Estimated by a model fitted to DFT

formula & theory & remark & work of separation [J/m²] \\
\hline
Pm-3m ScPd3(100) on R-3m CuInO2(11-20) & ML-estimated r²SCAN+rVV10 & this method failed a lab check: work of separation & 2.69 \\
CsPbF$_3$(100) covered by TlCl(100) & ML-estimated r²SCAN+rVV10 & - & 0.29 \\
P42/mnm MgTa2O6(100) on Pmn21 Te2SO7(010) & ML-estimated r²SCAN+rVV10 & - & 0.46 \\
P63/mmc Zr(0001) on Pna21 MgSiN2(100) & ML-estimated r²SCAN+rVV10 & this method failed a lab check: work of separation & 2.78 \\
BaWO$_4$(112) covered by NiSb(10$\bar{1}$0) & ML-estimated r²SCAN+rVV10 & this method failed a lab check: work of separation & 0.32 \\
R-3 Pd20Te7(11-20) on I4/mcm Ta2Ni(211) & ML-estimated r²SCAN+rVV10 & - & 4.16 \\
MnIr(101) covered by YMg(100) & ML-estimated r²SCAN+rVV10 & - & 3.1 \\
Rh(111) covered by Ag$_3$Sn(100) & ML-estimated r²SCAN+rVV10 & - & 3.01 \\
Fd-3m YIr2(111) on R-3m Ti8C5(0001) & ML-estimated r²SCAN+rVV10 & - & 4.1 \\
BeO(10$\bar{1}$0) covered by Mo(111) & ML-estimated r²SCAN+rVV10 & this method failed a lab check: work of separation & 1.17 \\
NbIr$_3$(110) covered by BaMoO$_3$(100) & ML-estimated r²SCAN+rVV10 & - & 3.08 \\
Cu$_6$Sn$_5$(110) covered by Cu$_3$Al(001) & ML-estimated r²SCAN+rVV10 & - & 2.54 \\
PbS(111) covered by LaSe(100) & ML-estimated r²SCAN+rVV10 & this method failed a lab check: work of separation & 0.68 \\
NiSi(001) covered by NbC(100) & ML-estimated r²SCAN+rVV10 & - & 2.18 \\
I4/mcm W2B(001) on P4/mmm FePt(001) & ML-estimated r²SCAN+rVV10 & - & 6.6 \\
BaO-terminated BaTiO$_3$(001)/Ti(0001) interface & ML-estimated r²SCAN+rVV10 & this method failed a lab check: a work of adhesion's change between two substrates & 1.4 \\
SnSb$_2$Te$_4$(0001) covered by ScAs(100) & ML-estimated r²SCAN+rVV10 & this method failed a lab check: work of separation & 0.46 \\
NbPd$_3$(001) covered by Ta$_4$AlC$_3$(0001) & ML-estimated r²SCAN+rVV10 & - & 5.24 \\
PdHg(101) covered by TiGa$_3$(101) & ML-estimated r²SCAN+rVV10 & - & 2.34 \\
R-3m KTbS2(10-14) on R-3m Cs2O(10-14) & ML-estimated r²SCAN+rVV10 & - & 0.7 \\
Ti$_4$O$_5$(100) covered by LaH$_2$(111) & ML-estimated r²SCAN+rVV10 & - & 2.27 \\
FeNi$_3$(110) covered by HfTe$_3$(001) & ML-estimated r²SCAN+rVV10 & - & 1.79 \\
HfB$_{12}$(100) covered by α-W(110) & ML-estimated r²SCAN+rVV10 & - & 5.29 \\
Cu$_2$MgSiS$_4$(110) covered by LaB$_6$(111) & ML-estimated r²SCAN+rVV10 & this method failed a lab check: work of separation & 0.91 \\
PdCoO$_2$(0001) covered by ZrTe(10$\bar{1}$1) & ML-estimated r²SCAN+rVV10 & - & 5.01 \\
SnSe(111) [Cmcm] covered by Nb$_2$O$_5$(100) & ML-estimated r²SCAN+rVV10 & - & 0.57 \\
Fm-3m CoSi2(111) on I41/a AgTcO4(112) & ML-estimated r²SCAN+rVV10 & this method failed a lab check: work of separation & 2.01 \\
Fm-3m Co2MnGa(100) on P4/nmm CaHI(001) & ML-estimated r²SCAN+rVV10 & this method failed a lab check: work of separation & 0.61 \\
CuPd(110) on SiO2(110) (rutile structure) & ML-estimated r²SCAN+rVV10 & this method failed a lab check: a work of adhesion's change between two substrates & 0.81 \\
Pm-3n Nb3Pt(100) on P4/mmm MnAl(001) & ML-estimated r²SCAN+rVV10 & - & 4.37 \\
BiO$_2$(111) covered by AgCuS(001) & ML-estimated r²SCAN+rVV10 & - & 1.48 \\
P63/mmc NbSe2(0001) on Cmcm TiSi2(010) & ML-estimated r²SCAN+rVV10 & - & 1.89 \\